## W12Cu3CoGa4Y4 (Pmn2_1, #31)
ML-r2SCAN results
phonon-limited resistivity at 300 K: 84 μΩ cm

## PtTe8 (Fmmm, #69)
ML-r2SCAN results
phonon-limited resistivity at 300 K: 59 μΩ cm

## InMgCe (P-62m, #189)
ML-r2SCAN results
phonon-limited resistivity at 300 K: 69 μΩ cm

## ZrAgCd (P63/mmc)
ML-r2SCAN results
phonon-limited resistivity at 300 K: 28.7 μΩ cm